Estimates for ideal, clean interfaces

{"formula": "cubic RuAl (111)/tetragonal FePt (100)", "xc": "ML-r2SCAN+rVV10", "interface separation energy [J/m²]": 5.23}
{"formula": "face-centered cubic Pt (111)/hexagonal Ru₇B₃ (101̄0)", "xc": "ML-r2SCAN+rVV10", "interface separation energy [J/m²]": 4.17}
{"formula": "γ-Ni (111)/rhombohedral NiS (101̄1)", "xc": "ML-r2SCAN+rVV10", "interface separation energy [J/m²]": 2.6}
{"formula": "orthorhombic WTe₂ (001)/orthorhombic Ca₃GeO (121)", "xc": "ML-r2SCAN+rVV10", "remark": "this method failed a lab check: work of separation", "interface separation energy [J/m²]": 0.77}